# Surrogate-model predictions for possibly hypothetical materials (not simulated directly)

| Crystal | Symmetry | Theory | Compression modulus [GPa] |
|---|---|---|---|
| Cd2Nd2O11Sr2Ti2 | Pmn2_1, #31 | ML-r2SCAN+U | 145 |